# Learned estimates of DFT results for materials that may not exist (not calculations)

According to ML-DFT-r2SCAN, O6Pu2Tl(10-11) (space group P-31m, No. 162) has a surface energy σ of 0.44 J m⁻².
At the ML-DFT-HSE06 level, CF3O3STl(11-20) (space group R-3, No. 148) (from the bulk band edges) shows a VBM depth below vacuum of 8.17 eV.
At the ML-PBE0 level, GeO8Zr3 (space group I-42m, No. 121) shows an ε_inf of 4.44.
At the ML-DFT-HSE06 level, the (100) surface of MoO3 (space group P212121) (from the bulk band edges) shows a VBM depth below vacuum of 9.27 eV.
According to ML-DFT-r2SCAN, HfTaV14 (space group Cmmm, No. 65) has a plasma energy ħω_p of 4.11 eV.
According to ML-r²SCAN+rVV10, a-In-Sn-Ga-Zn-O (cation ratio In:Sn:Ga:Zn = 63:14:12:11) (remark: a learned potential made the glass) has a mass density (ρ) of 6.58 g/cm^3.
At the ML-r²SCAN with HSE06 band edges level, Mg substituting for Y in F3Y (space group Pnma, No. 62) (remark: further charges may be stable) shows a (0/-1) level relative to the valence band maximum of 2.64 eV.
At the ML-r²SCAN+rVV10 level, a-GaAs4 (remark: a learned potential made the glass) shows an energy of formation ΔEf of -0.11 eV/atom.